Estimates, from a fitted model

ML-estimated melting temperature T_m [K]:
monoclinic Ag1.99Te0.9S0.1 [No. 14]: 1100
Li3GdCl6: 830
CsRb3LaBr7: 940
Ti5Tl2: 1500
GdSb2: 1500
MgH2OF: 950
CeW2O6 [P21/c]: 1900
Cs4Cd3F10: 1100
VCuSi: 1600
CdPd3S4: 1300
Li2Ge: 1100
Sr2SO5: 1600
SnAu3: 890
CoTlGaTe4: 890
K4Ho3MnF15: 1100
tetragonal AgLaSe2 [No. 122]: 1500
Ho0.9Dy0.1S0.99O0.006: 2400
AgRu2: 1700
Ga2Ni3Se2: 1000
Rb0.13Cs0.87Cl: 880
SrRbBr3: 970
AlBRu: 1900
In2V10TlMo: 1600
LiNbI6: 640
Be4BaSe5: 1700
PdCl4: 390
Ga3Sn2Se2: 760
AlPbF7: 830
Tb26Ce8In9: 1400
Ti1.75Li0.25In5: 1200
K0.29Rb0.71Br: 910
OCr2: 1900